Q: What does ML-DFT-r2SCAN give for Ni4Sb3Te5 in R3?
A: The states at the Fermi level is 0.52 per eV per atom.

Q: What does ML-DFT-r2SCAN give for the (311) surface of Y2Se3 in Fddd?
A: The tensile surface stress averaged over directions is 0.7 N/m.

Q: What does ML-r2SCAN+rVV10 give for P213 OsSi(100) on Pcca BiGaO3(001)?
A: The interface dipole is 0.0 eV.

Q: What does ML-r2SCAN and r2SCAN+rVV10 give for Rb$_2$Sr$_{10}$Co$_2$As$_2$Rh$_2$S$_{13}$ in Cmm2, no. 35?
A: The electronic polarisability is 78 Å³ per formula unit.

Q: What does ML-r2SCAN+rVV10 give for TaRu4Ga3 in I4/mmm?
A: The size of the spin polarisation at Fermi level is 7 %.

Task: estimate the ML-r2SCAN+rVV10 result for Na3Ca3Sb2As in P-62m.
Answer: electron mass (in the ab plane) 0.6 m_e

Task: estimate the ML-DFT-r2SCAN result for CaCu$_4$O$_3$ in C2/m, no. 12.
Answer: cohesive energy 4.4 eV/atom

Task: estimate the ML-r2SCAN+rVV10 result for Sr$_{14}$Ca$_7$AlP$_{15}$ in P-3, no. 147.
Answer: vibrational free energy (50 K) 31 meV/atom